Estimates, from a fitted model

For each compound: ML-estimated formation enthalpy [eV/atom]; ML-estimated characteristic Debye temperature [kelvin]; ML-estimated coefficient of thermal conductivity [W/(cm K)]; ML-estimated average volume per atom [Å³]
Zn8S5 (zinc sulfide): -0.64 307 0.0186 18.9
ScLi2KSe3Cl18: -1.15 181 0.0072 27
GdCoBr5 (gadolinium cobalt bromide): -1.48 148 0.0089 30
Zr2N (zirconium nitride): -1.41 417 0.278 16.0
Lu0.01Sm0.99CoO2.982 (lutetium samarium cobalt oxide): -2.61 477 0.0409 10.6
RbZnN (rubidium zinc nitride): -0.15 280 0.0453 19.5
KTe2: -0.62 141 0.0081 38
K3Cs2Al5H20: -0.29 257 0.0230 17.1
CdO2 (cadmium oxide): -0.84 370 0.057 12.4
Cs2ScAg2Br7 (cesium scandium silver bromide): -1.56 131 0.00277 33
Li3LuGaH9 (lithium lutetium gallium hydride): -0.36 467 0.0236 9.1
Sc5Al3: -0.48 422 0.070 21
K2MgBr4 (potassium magnesium bromide): -1.98 183 0.0102 32
CsCdPtBr5: -1.08 111 0.0052 34
CaO2 (calcium oxide): -2.26 556 0.055 12.2
NaH2NO3 (P21/c): -0.90 321 0.0140 11.2
BeSnS3 (beryllium tin sulfide): -0.76 282 0.0274 21
SrTaF7: -3.74 297 0.0147 13.5
Tl2S3: -0.24 142 0.0074 26
SnBi4S7 (tin bismuth sulfide): -0.36 204 0.0077 25
CaCoTi2O6: -2.97 597 0.0236 10.8
CsIN2F2: -1.10 126 0.0064 24
AgLi2S2 (silver lithium sulfide): -0.93 286 0.0256 17.6
monoclinic BaGaH5 (barium gallium hydride) (P21, monoclinic): -0.32 280 0.0205 13.9